ML estimates for materials that may not exist (not calculations):

At the ML-r²SCAN level, Co₃MgN₂Ta₃Ti [#12] shows a phonon-limited resistivity at 300 K of 91 μΩ cm.
At the ML-r²SCAN level, Nb3Se [P4/nmm] shows a phonon-limited resistivity at 300 K of 41 μΩ cm.
According to ML-GGA-PBEsol, the Sc-Sn compound Sc₃Sn₄ [#65] has a phonon-limited resistivity at 300 K of 30 μΩ cm.
According to ML-GGA-PBEsol, the calcium gallium iridium oxide CaGaIrO₆ [#15] has a phonon-limited resistivity at 300 K of 126 μΩ cm.
At the ML-r²SCAN level, Eu2MgVO6 [C2/m] shows a phonon-limited resistivity at 300 K of 92 μΩ cm.
According to ML-r²SCAN, the La-Pt-Au-Zn compound LaPt₈Au₄Zn [#140] has a phonon-limited resistivity at 300 K of 25 μΩ cm.
At the ML-GGA-PBEsol level, MgMo₂Nb₆PdZn₂ [#123] shows a phonon-limited resistivity at 300 K of 44 μΩ cm.
At the ML-r²SCAN level, SrPt6Al12 [R-3m] shows a phonon-limited resistivity at 300 K of 26 μΩ cm.